Rb<sub>3</sub>Cs(TiO<sub>3</sub>)<sub>2</sub> (space group P4<sub>3</sub>22) / ML-r2SCAN meta-GGA / in-plane (ab) electron effective mass 2.37 m₀
SrZnVF<sub>6</sub> (space group P312) / ML-r²SCAN+U / highest phonon frequency ω<sub>max</sub> 489 cm^-1
Y<sub>16</sub>Ga<sub>7</sub>Ni<sub>14</sub>Ir<sub>2</sub>Rh (space group P4/mbm) / ML-r2SCAN meta-GGA / worst-axis ρ<sub>0λ</sub> 41.9 ×10⁻¹⁶ Ω m²
Na<sub>6</sub>(SeO<sub>4</sub>)<sub>2</sub>ClI (space group Fm-3m) / ML-r²SCAN shifted to the HSE06 gap / direct-transition absorption coefficient α(589 nm) 0.0 per μm